A fitted model's guesses (not first-principles results)

| formula | symmetry | method | sub-bandgap reflectance |
|---|---|---|---|
| BaLa4Al4SnO15 | Cmmm | ML-r²SCAN | 0.121 |
| ZrO(NO3)2 | Pna21 | ML-r²SCAN | 0.0623 |
| Ac10S6O9 | C2/c | ML-HSE06 | 0.135 |
| KBiTi2O6 | P1 | ML-r²SCAN | 0.138 |
| RbAg3ZrS4 | P-43m | ML-HSE06 | 0.122 |
| AgCrSiTe4 | Cm | ML-r2SCAN and PBEsol+U | 0.389 |
| BaSrCuO3 | C2/m | ML-r²SCAN | 0.158 |
| LiClF4 | I-4 | ML-HSE06 | 0.0381 |
| BaSr3As6H2O18 | P63/m | ML-HSE06 | 0.0641 |
| PrScO3 | Pnma | ML-HSE06 | 0.120 |
| AgPdPtO4 | Imma | ML-r2SCAN and HSE06 | 0.224 |
| Sr3ScSbO7 | I4mm | ML-r2SCAN+U and HSE06 | 0.094 |